Estimates, from a fitted model

For each compound: ML-estimated volume per atom [Å³ per atom]; ML-estimated ΔH_f [eV per atom]; ML-estimated Debye temperature θ_D [K]; ML-estimated volume modulus [GPa]; ML-estimated CTE [10⁻⁶/K]
KZn2Ga5Te4S6: 26 -0.84 230 33.8 11.8
Cs3BO3: 23 -2.12 160 27.5 24.9
NaYbP4O12 (No. 15): 12.8 -2.77 440 61 10.7
K3VSe2O2: 25 -1.74 200 21.4 29.4
RbYbCdO3: 15.8 -2.44 300 87 12.6
Sr2Te3Sb2O2: 27 -1.48 190 35.7 19.0
ZnH10C6O10: 9.6 -0.83 320 15.6 27.0
K2SrP2H16Se6O8: 14.2 -1.10 250 18.4 26.7
BIrPt (No. 43): 12.4 -0.22 270 279 6.3
SrAuP: 23 -0.93 260 72 14.7
Li1.89Mn3Ni1.11O8: 9.7 -1.93 520 122 12.2
RbTaH3C2N3O4: 13.3 -1.21 260 22.8 21.8
BaSe2Br2O2: 26 -1.46 160 20.4 25.4
Nb2SF14: 15.2 -2.69 200 11.2 29.3
K2ZnGe: 33 -0.21 200 18.5 32.2
NdNaH2Se2O9: 13.0 -1.66 340 52 19.0
MgGa3SnN5: 12.3 -0.64 560 159 4.7
Na2Hg3Te4: 31 -0.45 120 25.1 23.7
Ba2Ho0.3Yb0.7NbCe0.018O6.04: 14.8 -3.48 400 136 8.4
Cs5Li2PrF10: 20 -3.29 210 28.1 33.2
SbOI: 25 -0.93 160 25.8 22.7
Yb2Mo2N3: 12.9 -1.10 380 205 8.6
Na3CoO4: 13.2 -1.44 360 44.2 22.5
Ga4GeH9F3: 13.4 -0.63 220 11.9 25.1